amorphous ZnO₀.₁₁N₀.₆ by ML-r2SCAN with HSE06's shift (remark: a learned potential made the glass; this method failed a lab check) -> predicted Tauc bandgap Eg 1.78 eV
orthorhombic KCa₉Ba₁₇Sc₉Si₁₈ in Pmm2 by ML-r2SCAN+rVV10 -> rigidity modulus 20.4 GPa
Na on a β-Ga₂O₃(100) substrate by ML-r2SCAN with HSE06 band edges (remark: this method failed a lab check) -> Ec − EF at the interface 0.03 eV
rhombohedral Cs₂ZnCd₃Cl₂O₁₂ in R3 by ML-HSE -> predicted Eg 3.79 eV